Machine-learning estimates for known or invented materials:

[ML-r2SCAN] FrPaO3 (Pm-3m), (310) surface: ionisation energy = 4.59 eV
[ML-DD-RSH-CAM with spin-orbit coupling] K₅AuO₂Se (P4/mmm, tetragonal): predicted electronic band gap = 4.26 eV
[ML-r2SCAN+rVV10 with HSE06 band edges] Co(0001)/Sr-terminated orthorhombic perovskite-type SrSnO₃(010): Schottky barrier to the conduction band = 0.27 eV
[ML-HSE06 on a learned potential's paths] RbTl₂BSe₃ (P2₁/m, monoclinic), Rbᵢ migration, ion charge: 1, path: the easiest: diffusion barrier = 0.14 eV
[an ML model of a dielectric-dependent hybrid + spin-orbit coupling] La₀.₅Y₀.₅Al₀.₇₅Sc₀.₂₅O₃/Ba₀.₅Sr₀.₅TiO₃ heterostructure, strained to KTaO₃ (001) (remark: this method failed a lab check): conduction band offset ΔE_c (positive if lower in La₀.₅Y₀.₅Al₀.₇₅Sc₀.₂₅O₃) = -3.02 eV
[ML-r2SCAN with HSE06 band edges] ordered Ge₀.₃₁₂₅Si₀.₆₈₇₅ (P1, triclinic), Ni_{Ge} defect (remark: further charges may be stable): acceptor level (0/−) above E_v = 0.53 eV
[ML-r2SCAN] BaSrH₂Br₂ (P4mm, tetragonal): electron effective mass m* = 0.52 m_0
[ML-DD-RSH-CAM with spin-orbit coupling] Y₃NbO₇ (C222₁, orthorhombic): predicted electronic band gap = 5.61 eV